Learned estimates of DFT results for possibly hypothetical materials (not first-principles results)

We ran ML-DD-RSH-CAM on a $\mathrm{Sb_{Cd}}$ center in CdSb$_{2}$O$_{6}$ (C2/m) (remark: further charges may be stable) and found that its transition level above valence band (+1/0) is 4.6 eV.
When CoNi$_{4}$H (P2/m) is calculated with ML-r2SCAN, the energy of formation is 0.0 eV per atom.
We ran ML-r2SCAN on Pt$_{7}$SnP$_{2}$(0 0 1) surface (I4/mmm) and found that its adsorption energy of H by r2SCAN is -0.5 eV.
We ran ML-r²SCAN+rVV10 on amorphous ZrTaO$_{x}$ (Zr:Ta = 80:20) (remark: a learned potential made the glass) and found that its density is 6.1 g/cm³.
We ran ML-r2SCAN on a neutral $\mathrm{V_{Zr}}$ center in Mg$_{3}$ZrPd$_{4}$ (P4/mmm) (Zr-rich growth conditions) and found that its defect formation energy is 1.8 eV.
We ran an ML model of a dielectric-dependent hybrid+SOC on the junction between potassium tantalate and La$_{x}$Bi$_{1-x}$ScO$_{3}$ (x = 0.5) grown on GdScO$_{3}$(001) (remark: this method failed a lab check) and found that its electron barrier from the first layer into the second is 1.0 eV.
When Sr$_{2}$Ni(OLi)$_{6}$ (P2$_{1}$/c) is calculated with ML-r2SCAN, the mean electron mass is 21 electron masses.
When a neutral $\mathrm{V_{Si}}$ center in Sc$_{3}$HfSi$_{4}$O$_{13}$N (C2/m) (Si-rich growth conditions) is calculated with ML-r2SCAN, the defect formation energy is 10.5 eV.
When the α-In$_{2}$Se$_{3}$ monolayer (tetrahedral indium down)/Ta$_{2}$Se interface is calculated with ML-r²SCAN+rVV10, the unrelaxed work of separation is 0.3 J/m².
When a-ZrO$_{2}$ with a crystalline IrC metal gate is calculated with ML-r2SCAN (remark: a learned potential made the glass), the unrelaxed work of separation is 2.0 J/m².
When bilayer FeTe is calculated with ML-r²SCAN+rVV10 (remark: this method failed a lab check), the work of separation is 0.32 J/m².
We ran ML-r2SCAN on PaZn$_{5}$(0001) surface (P6/mmm) and found that its surface energy is 1.4 J/m².